Values estimated by a neural network:

orthorhombic Ac₃U₂ReBr₁₂ in Pnma | ML-r2SCAN+rVV10 | E_coh 4.59 eV per atom
rhombohedral CrMn₅Si₂ in R-3m | ML-r2SCAN | E_coh 3.85 eV per atom
Ra3Lu2Hf2GeSO11 in R-3m | ML-r2SCAN | E_coh 6.38 eV per atom
LaFeBi2SbAu in I4/mmm | ML-r2SCAN+rVV10 | E_coh 3.89 eV per atom
cubic Cs₄NaHg₃F₁₂ in Im-3m | ML-r2SCAN | E_coh 3.10 eV per atom
orthorhombic Nb₁₁Ni₄In₉ in Cmmm | ML-r2SCAN | E_coh 4.75 eV per atom
rhombohedral Li₂CoB₄ in R-3m | ML-r2SCAN | E_coh 4.80 eV per atom
rhombohedral KPrTe₂ in R-3m | ML-r2SCAN+rVV10 | E_coh 4.23 eV per atom
TiZrOF6 in R3c | ML-r2SCAN+rVV10 | E_coh 5.95 eV per atom
tetragonal Sc₃Co₃Ni₂Pd in I4/mmm | ML-r2SCAN | E_coh 4.80 eV per atom
monoclinic Nb₁₄AlV₂O₂₂ in C2/m | ML-r2SCAN | E_coh 6.71 eV per atom
hexagonal Sc₆AlSn₂ in P-62m | ML-r2SCAN | E_coh 4.36 eV per atom
tetragonal CsZr₁₁Ga₃Sb₂ in P4/mmm | ML-r2SCAN | E_coh 5.02 eV per atom
cubic Pd₄Ba₄PtHf₇O₂₄ in P-43m | ML-r2SCAN+rVV10 | E_coh 6.56 eV per atom
orthorhombic Y₃Cu₂Ga₉ in Immm | ML-r2SCAN | E_coh 3.77 eV per atom
MgZnIn2As2Se2 in P-3m1 | ML-r2SCAN | E_coh 3.03 eV per atom
cubic VF₃ in Pm-3m | ML-r2SCAN+rVV10 | E_coh 5.25 eV per atom
BaBi16B2Pd32Rh2 in Pm | ML-r2SCAN | E_coh 3.89 eV per atom
monoclinic Mg₂Si₆As₂Se₆S₅ in C2 | ML-r2SCAN+rVV10 | E_coh 4.05 eV per atom
tetragonal SrEuH₅ in I4₁md | ML-r2SCAN | E_coh 2.72 eV per atom
Cu5Ga4Ge in R-3m | ML-r2SCAN | E_coh 3.46 eV per atom
monoclinic RbK₂Tl₂Cl₇ in Pm | ML-r2SCAN+rVV10 | E_coh 3.04 eV per atom
CsMg6(BF4)F12 in P-1 | ML-r2SCAN | E_coh 4.94 eV per atom
Sc3Hf4TiN8 in R-3m | ML-r2SCAN | E_coh 7.11 eV per atom
triclinic C₃H₁₁GeO₇Ta₂Zn in P-1 | ML-r2SCAN+rVV10 | E_coh 4.81 eV per atom
tetragonal Sc₃ZnCr₄B in P4₂/n | ML-r2SCAN | E_coh 3.85 eV per atom
tetragonal Ru₈TcGe in P4/nmm | ML-r2SCAN | E_coh 6.00 eV per atom
cubic CuLaPdSn in F-43m | ML-r2SCAN | E_coh 4.39 eV per atom
orthorhombic FrRbTe in Pnma | ML-r2SCAN | E_coh 2.47 eV per atom
tetragonal LiIn₂AsSe₂ in I-4m2 | ML-r2SCAN+rVV10 | E_coh 3.37 eV per atom
trigonal Li₂CaSi₄S₄ in P-3m1 | ML-r2SCAN+rVV10 | E_coh 4.44 eV per atom
Hf9W4Co in P63/mmc | ML-r2SCAN | E_coh 6.83 eV per atom